Estimated by a model fitted to DFT

## β-SiC, Ge on C's site next to Ge on Si's site
surrogate HSE06 results
reaction energy gain for Ge_C(+1) + Ge_Si(0) → Ge_C–Ge_Si(+1): -0.05 eV

## quartz (SiO2) in P3221, C_Si-Li_i complex
surrogate HSE06 results
binding energy (positive if they attract) (Fermi level at the conduction band's bottom): 2.07 eV